| Formula | Symmetry | Theory | Lightness in the CIE L*a*b* color space |
|---|---|---|---|
| Sr2Ca3Si10Ni2Hg3 | P4/mmm | ML-r2SCAN | 74.7 |